Values estimated by a neural network for known or invented materials:

| crystal | symmetry | method | Debye temperature θD from the average phonon frequency [K] |
|---|---|---|---|
| Al35 As18 P18 V1 | Pm | ML-r2SCAN meta-GGA | 517 |
| Hf5 Si1 Sn3 | P6_3/mcm | ML-r2SCAN meta-GGA | 280 |
| BiSbO4 (bismuth antimonate) | Pnna | ML-r2SCAN meta-GGA | 662 |
| ThPt2Hf | I-4 | ML-r2SCAN meta-GGA | 187 |
| Br2 H1 Tm1 | P6_3/mmc | ML-r2SCAN+rVV10 | 663 |
| H1 Sn3 | Im-3 | ML-r2SCAN meta-GGA | 500 |
| Ta1 V7 | R-3m | ML-r2SCAN meta-GGA | 361 |
| Ba2 Ga10 H2 Na2 O19 | C2 | ML-r2SCAN meta-GGA | 841 |
| Br6 Cs2 Er1 Ga1 | P2_1/c | ML-r2SCAN+rVV10 | 155 |
| Au1 F3 La1 O2 | P3m1 | ML-r2SCAN meta-GGA | 497 |
| Al2 O7 Sn1 Sr2 | P2_1 | ML-r2SCAN meta-GGA | 731 |
| Cd2 In1 O8 Ru1 Sr2 | P-42m | ML-r2SCAN meta-GGA | 546 |
| Fe3 Nd1 O6 | C2/m | ML-r2SCAN+U | 666 |
| In3 Ir14 La7 Nb13 Ru14 | P-1 | ML-r2SCAN meta-GGA | 280 |
| Sc5Pd4Si6 | Immm | ML-r2SCAN meta-GGA | 432 |
| Ca1 In9 La2 | P6/mmm | ML-r2SCAN meta-GGA | 171 |
| Au1 Rb1 Sn3 | I4mm | ML-r2SCAN meta-GGA | 167 |
| Ba3 O6 Pt2 | C2/c | ML-r2SCAN meta-GGA | 528 |
| Bi2 Ge1 Se5 | Cmc2_1 | ML-r2SCAN meta-GGA | 229 |
| NiBi2GeO6 | R3 | ML-r2SCAN meta-GGA | 598 |
| Al3 Ir2 | P-3m1 | ML-r2SCAN meta-GGA | 423 |
| RbCrO3F | P21/c | ML-r2SCAN meta-GGA | 665 |
| Cr3 Fe1 Mg2 O8 | R-3m | ML-r2SCAN+U | 783 |
| Ca3MoO5 | C2/m | ML-r2SCAN meta-GGA | 617 |